Rough figures, taken from calculations and perturbed at random

crystal & space group & system & functional & remark & result \\
\hline
zinc-blende ZnTe & - & tellurium vacancy paired with a tellurium vacancy & approximate HSE06 & v_Te–v_Te can rearrange into a lower defect; v_Te can rearrange into a lower defect & binding energy with the Fermi level at mid-gap 0.6 eV \\
TiSi2 & Fddd & Pt migration by the vacancy mechanism, C54, on Ti's site, paired with a vacancy of Ti & approximate r2SCAN & - & migration barrier (along [0 1 1]) 4.56 eV \\
InGaZnO4 & P2/m & interstitially diffusing S carrying total charge 0, ordered crystalline & approximate HSE06 & - & migration barrier (along [0 1 0]) 1.04 eV \\
silicon & - & one Sb atom in place of a host Si atom with a single As atom replacing Si as its nearest neighbour & approximate HSE06 & - & binding energy (positive if they attract) (As_Si(+1) + Sb_Si(+1) + 2 e⁻ → As_Si–Sb_Si(0)) 0.16 eV \\
cubic CdTe & - & vacancy of Te next to interstitial H & approximate HSE06 & - & binding energy (positive if they attract) (between neutral defects) 1.61 eV \\
AlAs & - & interstitial S atom carrying total charge 0, zinc-blende & approximate HSE06 & - & activation energy for migration (in all three dimensions) 1.12 eV \\
β-Si3N4 & - & Si substituting for N next to interstitial H & approximate HSE06 & - & charge-neutral pair binding energy 3.14 eV \\
YF3 & - & +2 state of interstitial Pd atoms, orthorhombic, unpaired electrons: 2 & approximate r2SCAN & If the spin changes on the way, to 0 unpaired electrons, the barrier in HSE06 could be as low as 1.63 eV & kinetic barrier to long-range diffusion (along [0 1 0]) 1.69 eV \\
4H-SiC & P63mc & F occupying one C site paired with substitutional P on the C site at nearest-neighbour distance & approximate HSE06 & - & binding energy when E_F lies at the conduction band's bottom 1.42 eV \\
zinc-blende InP & - & Mg on In's site next to Sn on In's site & approximate HSE06 & - & binding energy (positive if they attract) (Fermi level at the conduction band's bottom) 0.47 eV \\
bixbyite Y2O3 & - & 1NN complex of the Y monovacancy with a vacancy on the O sublattice & approximate HSE06 & at or just beyond a band edge in HSE06 & transition level for -3/-4 relative to the VBM 5.89 eV \\
TaC & Fm-3m & interstitial nitrogen diffusion, rock-salt & approximate r2SCAN & - & diffusion barrier (in all three dimensions) 1.22 eV \\
bulk 2H-WSe2 & - & substitutional O on the Se site in the first coordination shell of substitutional Re on the W site & approximate HSE06 & the donor level of Re_W is probably too deep & fixed-charge binding energy for O_Se(0) + Re_W(0) → O_Se–Re_W(0) -0.38 eV \\
ZrO2 & - & diffusing H interstitials, q = +1, tetragonal & approximate r2SCAN & - & kinetic barrier to long-range diffusion (in all three dimensions) 0.42 eV \\
zinc-blende SiGe & F-43m & V_Si vacancy, an ordered alloy & approximate HSE06 & at or just beyond a band edge in HSE06 & transition level above valence band (+2/+1) -0.07 eV \\
baddeleyite-type HfO2 & - & single S atom replacing O paired with a single Sn atom replacing Hf at nearest-neighbour distance & approximate HSE06 & a level of S_O–Sn_Hf may be missing & binding energy of the complex formed via S_O(0) + Sn_Hf(-2) → S_O–Sn_Hf(-2) 0.85 eV \\
diamond & - & Be on C's site next to Sn on C's site & approximate HSE06 & - & pair binding energy (Be_C(-2) + Sn_C(0) → Be_C–Sn_C(-2)) -1.45 eV \\
bixbyite In2O3 & - & first-neighbour pair formed by a single Zn atom replacing In and substitutional Hf on the In site & approximate HSE06 & - & binding energy of the neutral pair 2.27 eV \\
Hf0.5Zr0.5O2 in hafnia's polar orthorhombic form, with Hf and Zr in alternate (001) planes & - & nearest-neighbor pair of Si on the Hf site and La on the Hf site & approximate HSE06 & the host may rearrange around La_Hf–Si_Hf(+2); the host may rearrange around La_Hf(+1) & binding energy (attraction positive) for La_Hf(+1) + Si_Hf(+1) → La_Hf–Si_Hf(+2) 0.24 eV \\
wurtzite ZnO & - & silver in place of one zinc atom & approximate HSE06 & - & E(0/-1) − E_VBM 1.36 eV \\
bulk hexagonal BN & - & O atom occupying a N site beside substitutional C on the N sublattice & approximate HSE06 & at or just beyond a band edge in HSE06 & 0/-1 level, VBM-referenced 5.67 eV \\
cuprite Cu2O & - & +1 state of mobile interstitial Li & approximate r2SCAN & - & hopping barrier for long-range diffusion (in all three dimensions) 0.1 eV \\
rock-salt MgO & - & Ga_Mg-V_O complex & approximate HSE06 & - & equilibrium binding energy at mid-gap 0.09 eV \\
zinc-blende GaAs & - & gallium atom occupying an arsenic site next to a Ga_As substitution & approximate HSE06 & - & transition level above valence band (0/-1) 0.34 eV \\
HfSiO4 & I41/amd & N on the O site paired with Y replacing a Hf atom & approximate HSE06 & - & complex binding energy with E_F at the conduction band's bottom -0.79 eV \\
α-Al2O3 & R-3c & Ca on Al's site next to Ti on Al's site & approximate HSE06 & - & defect-pair binding energy for Ca_Al(-1) + Ti_Al(-1) → Ca_Al–Ti_Al(-2) -0.34 eV \\
zinc-blende GaSb & - & He interstitial [0] & approximate r2SCAN & - & rate-limiting migration barrier (in all three dimensions) 0.41 eV \\
hexagonal La2O3 & - & Sc(La) diffusing via V(La) [-3] & approximate r2SCAN & - & hopping barrier for long-range diffusion (within the (0 0 1) plane) 1.88 eV \\
wurtzite AlN & - & C_N-S_N pair & approximate HSE06 & - & binding energy when E_F lies at the conduction band's bottom 0.01 eV \\
rutile SnO2 & P42/mnm & nearest-neighbor pair of zinc in place of one tin atom and indium substituting for tin & approximate HSE06 & the host may rearrange around In_Sn–Zn_Sn(0) & energy gain upon In_Sn(0) + Zn_Sn(0) → In_Sn–Zn_Sn(0) 1.32 eV \\
2H-WS2 & P63/mmc & complex of N on the S site and a W vacancy & approximate HSE06 & N_S–v_W(-3) may not be converged & transition level for -2/-3 relative to the VBM 1.19 eV \\
CaF2 & Fm-3m & O_i in charge state -2, fluorite-type & approximate HSE06 & In r2SCAN a form with the displaced host atom further from the guest, or the host further rearranged, lies up to 0.1 eV below the lowest compact form & migration energy (in all three dimensions) 1.33 eV \\